Estimated by a model fitted to DFT

At the surrogate r2SCAN+rVV10 level, ZnGa$_2$O$_4$ (100) (Fd$\bar{3}$m) with a TiAl (001) (P4/mmm) overlayer (remark: this method failed a lab check: work of separation) shows a work of separation W$_{sep}$ of 4.3 J m⁻².

According to surrogate r2SCAN+rVV10, AlGaN$_2$ (100) (Pmc2$_1$) [wurtzite (11-20)] with a MgB$_2$ (10$\bar{1}$0) (P6/mmm) overlayer (remark: this method failed a lab check: work of separation) has a work of separation W$_{sep}$ of 2.68 J m⁻².

According to surrogate r2SCAN+rVV10, Ir (111)/rock salt-structured HfN (110) (remark: this method has passed no lab check, and failed one on pairs that react) has a work of separation W$_{sep}$ of 4.26 J m⁻².

At the surrogate r2SCAN+rVV10 level, KPrS$_2$ (10$\bar{1}$4) (R$\bar{3}$m) with a Ni$_3$Sn$_4$ (001) (C2/m) overlayer (remark: this method failed a lab check: work of separation) shows a work of separation W$_{sep}$ of 0.72 J m⁻².

According to surrogate r2SCAN+rVV10, Pm-3m YbIn(110) on P213 CoSi(110) has a work of separation W$_{sep}$ of 2.39 J m⁻².

At the surrogate r2SCAN+rVV10 level, Fm-3m Pd(111) on R-3 BiI3(0001) (remark: this method failed a lab check: work of separation) shows a work of separation W$_{sep}$ of 1.01 J m⁻².

According to surrogate r2SCAN+rVV10, InN (11$\bar{2}$0) (P6$_3$mc) with a Pd$_3$Sn (110) (Pm$\bar{3}$m) overlayer (remark: this method failed a lab check: work of separation) has a work of separation W$_{sep}$ of 2.09 J m⁻².

At the surrogate r2SCAN+rVV10 level, Cmcm ScGe(001) on P-3m1 ZrTe2(0001) shows a work of separation W$_{sep}$ of 0.8 J m⁻².

According to surrogate r2SCAN+rVV10, NaInSe$_2$ (01$\bar{1}$2) (R$\bar{3}$m) with an InP (111)B (F$\bar{4}$3m) overlayer has a work of separation W$_{sep}$ of 0.92 J m⁻².

At the surrogate r2SCAN+rVV10 level, P63/mmc Co(10-10) on Fm-3m NaCl(110) (remark: this method failed a lab check: work of separation) shows a work of separation W$_{sep}$ of 0.8 J m⁻².

According to surrogate r2SCAN+rVV10, Mo$_2$C (101) (Pbcn) with a MoSi$_2$ (101) (I4/mmm) overlayer has a work of separation W$_{sep}$ of 4.03 J m⁻².

According to surrogate r2SCAN+rVV10, Mo (110)/BaO-terminated cubic perovskite-structured BaZrO$_3$ (001) (remark: this method failed a lab check: a work of adhesion's change between two substrates) has a work of separation W$_{sep}$ of 0.86 J m⁻².